Predictions of a model fitted to DFT for real and hypothetical materials (not simulated directly):

Hg₃BeS₄ (space group P6₃mc, No. 186) by ML-r²SCAN+rVV10 => B_0 69 GPa
Na₂BaBiAlO₂N₂ (space group P2/m, No. 10) by ML-LDA => B_0 70 GPa
Na₄LaNd₃Sb₈ (space group Pc, No. 7) by ML-r2SCAN => B_0 38 GPa
FeZnGa (space group C2/m) by ML-r2SCAN => B_0 106 GPa
Ca₄AuSb₃ (space group P6₃/mmc, No. 194) by ML-PBEsol => B_0 43 GPa
NbPTe₃Se (space group P6̄, No. 174) by ML-r²SCAN+rVV10 => B_0 27 GPa
Ba₂Sr₇Zn₃Ga₇ (space group Imm2, No. 44) by ML-r2SCAN => B_0 30 GPa
Sc₃MgGa₅ (space group P6̄2m, No. 189) by ML-r2SCAN => B_0 82 GPa